Approximate values: calculated results with some random noise added.

The value we adopt for the approximate HSE06 binding energy (isolated defects minus complex) for neutral pair from neutral constituents of the (B_Be + Li_Be) complex in wurtzite BeO (P63mc) is about 8.19 eV.
Approximate HSE06 puts the binding energy (isolated defects minus complex) for neutral pair from neutral constituents for As on B's site next to a vacancy of B in cubic BAs (F-43m) at 2.1 eV.
The table lists the approximate HSE06 binding energy (isolated defects minus complex) for neutral pair from neutral constituents for Lu on Hf's site next to Mg on Hf's site in monoclinic HfO2 (P21/c) (remark: the host may rearrange around Lu_Hf–Mg_Hf(0)) as about 1.15 eV.
Next is F on O's site next to a vacancy of Hf in HfSiO4 (I41/amd), where approximate HSE06 puts the binding energy (isolated defects minus complex) for neutral pair from neutral constituents at 5.99 eV.
When C on O's site next to Hf on Al's site in alpha-Al2O3 (R-3c) is treated with approximate HSE06, the binding energy (isolated defects minus complex) for neutral pair from neutral constituents is 4.19 eV.
Within the approximate HSE06 approximation, the binding energy (isolated defects minus complex) for neutral pair from neutral constituents for the (N_Si + N_i) complex in Si takes the value about 2.4 eV.
Entry for the (S_As + S_As) complex in CuAu-I ordered In0.5Ga0.5As (P-4m2, an ordered alloy): approximate HSE06 binding energy (isolated defects minus complex) for neutral pair from neutral constituents = -0.43 eV.
According to approximate HSE06, the binding energy (isolated defects minus complex) for neutral pair from neutral constituents for a vacancy of Al next to a vacancy of O in rhombohedral LaAlO3 (R-3c) equals 6.77 eV.
When the (Ca_Al + Si_Al) complex in AlN is treated with approximate HSE06, the binding energy (isolated defects minus complex) for neutral pair from neutral constituents is 5.8 eV.
Within the approximate HSE06 approximation, the binding energy (isolated defects minus complex) for neutral pair from neutral constituents for C on Si's site next to Hf on Si's site in β-Si3N4 (P63/m) takes the value 0.95 eV.
The approximate HSE06 functional places the binding energy (isolated defects minus complex) for neutral pair from neutral constituents for the (B_Ge + C_Si) complex in zinc-blende Si0.5Ge0.5 (an ordered alloy) (remark: B_Ge–C_Si(-1) can rearrange into a lower defect; C_Si(0) can rearrange into a lower defect) at -0.5 eV.
